crystal & theory & interfacial energy [J/m²] \\
\hline
ZrRu/AlGaAs2 (110) & ML-r2SCAN & 0.74 \\
ZrIr2/InGaP2 (001) & ML-r2SCAN & 0.35 \\
Ga/CdZnTe2 (110) & ML-r2SCAN & 0.54 \\
CoGa/H-terminated diamond (100) & ML-r2SCAN & 1.29 \\
Li/AlN (0001) & ML-r2SCAN & 1.26 \\
NiP on ZnS(110) & ML-r2SCAN & 1.39 \\
ScNi/4H-SiC (0001) & ML-r2SCAN & 1.13 \\
PtIn2 on CdSe(10-10) & ML-r2SCAN & 0.70 \\
NbC on CdSe(000-1) & ML-r2SCAN & 0.33 \\
Mo/AlN (0001) & ML-r2SCAN & 2.90 \\
Zr5Te4/Si (111) & ML-r2SCAN & 0.55 \\
Pt3Sn/BP (110) & ML-r2SCAN & 0.86 \\